Surrogate-model predictions

formula, symmetry, system, functional, remark, result
anatase TiO2, I41/amd, Ca on Ti's site next to K on Ti's site, ML-predicted DFT-HSE06, shallow levels aren't counted, (-1/-3) charge transition level below the CBM 2.12 eV
zinc-blende gallium(III) arsenide, -, La–Ga complex (La_Ga–Ga_As), ML-DFT-HSE06, shallow levels aren't counted, (-1/-2) charge transition level below the CBM 0.44 eV
3C-silicon carbide, "F-43m, #216", Ge–F complex (Ge_C–F_C), ML-predicted DFT-HSE06, shallow levels aren't counted, (+3/+1) charge transition level below the CBM 1.52 eV
zircon (ZrSiO4), -, F–F complex (F_i–F_O), ML-estimated DFT-HSE06, shallow levels aren't counted, (+1/0) charge transition level below the CBM 5.77 eV
monoclinic HfO2, P21/c, Lu on Hf's site next to N on O's site, ML-estimated DFT-HSE06, shallow levels aren't counted, (+2/+1) charge transition level below the CBM 4.16 eV
bixbyite indium(III) oxide, "Ia-3, #206", Se–Sb complex (Se_O–Sb_In), ML-predicted DFT-HSE06, shallow levels aren't counted, (+4/+2) charge transition level below the CBM 1.96 eV